Estimates for ideal, clean interfaces

| formula | method | remark | work of separation W_sep [J/m2] |
|---|---|---|---|
| Pt3Sn(111) bonded to cuprite-type Cu2O(111) | estimated r2SCAN+rVV10 | this method failed a lab check: a work of adhesion's change between two substrates | 2.27 |
| I4/mcm Hf2Ge(112) on C2/m Nb6C5(11-1) | estimated r2SCAN+rVV10 | - | 4.03 |
| Fm-3m CaSe(100) on P4/nmm LaOF(001) | estimated r2SCAN+rVV10 | - | 1.3 |
| P4/mmm MnIr(112) on Pm-3m Sr3BiN(110) | estimated r2SCAN+rVV10 | this method failed a lab check: work of separation | 1.55 |
| P-3m1 Ag2F(01-11) on Immm LiC(101) | estimated r2SCAN+rVV10 | this method failed a lab check: work of separation | 0.83 |
| P6/mmm ZrB2(11-20) on I4/mmm NbPd3(001) | estimated r2SCAN+rVV10 | - | 4.77 |
| Fd-3m SrPd2(110) on Pnnm RuSb2(110) | estimated r2SCAN+rVV10 | this method failed a lab check: work of separation | 2.15 |
| R-3 CaSnO3(10-14) on I4mm BaSrTi2O6(100) [perovskite (110)] | estimated r2SCAN+rVV10 | - | 1.6 |
| Fm-3m Ni(100) on Pbam Bi2Al4O9(001) | estimated r2SCAN+rVV10 | this method failed a lab check: work of separation | 1.15 |
| CuZn(110) bonded to In2O3(11−20) (corundum type) | estimated r2SCAN+rVV10 | this method failed a lab check: a work of adhesion's change between two substrates | 1.3 |
| Fm-3m Rh(100) on P63/mcm Sc5Si3(0001) | estimated r2SCAN+rVV10 | - | 4.89 |
| Im-3m Nb(110) on Pmn21 Cu3AsS4(110) | estimated r2SCAN+rVV10 | this method failed a lab check: work of separation | 3.27 |
| Pnnm NiSb2(101) on Fm-3m Mg2Sn(110) | estimated r2SCAN+rVV10 | this method failed a lab check: work of separation | 1.07 |
| Cmcm CaTi2O4(001) on Im-3m Li(110) | estimated r2SCAN+rVV10 | - | 1.25 |
| I41/amd MoB(001) on I41/amd Mo2N(101) | estimated r2SCAN+rVV10 | - | 4.99 |
| Fe(110) on Ti-ended Ti2AlC(0001) (211 MAX structure) | estimated r2SCAN+rVV10 | this method has passed no lab check, and failed one on pairs that react | 4.76 |
| Pm-3m Cu3Au(100) on Pm-3m RuAl(100) | estimated r2SCAN+rVV10 | - | 4.13 |
| P-3m1 Ta2C(01-11) on Pm-3m CsBr(110) | estimated r2SCAN+rVV10 | this method failed a lab check: work of separation | 0.51 |
| Pm-3m CoGa(110) on P63/m PrBr3(10-11) | estimated r2SCAN+rVV10 | this method failed a lab check: work of separation | 0.35 |
| Fm-3m LaSb(100) on Fm-3m ScS(100) | estimated r2SCAN+rVV10 | - | 0.67 |
| Al3Sc(111) bonded to rock salt-type MgO(001) | estimated r2SCAN+rVV10 | this method failed a lab check: a work of adhesion's change between two substrates | 0.67 |
| R-3m PdCoO2(01-12) on Pnnm NiSb2(010) | estimated r2SCAN+rVV10 | - | 1.14 |
| Pm-3m CoAl(100) on P-3m1 TiSe2(0001) | estimated r2SCAN+rVV10 | - | 2.52 |
| Pm-3m NbIr3(100) on P63/mmc Nb2AlC(0001) | estimated r2SCAN+rVV10 | - | 6.65 |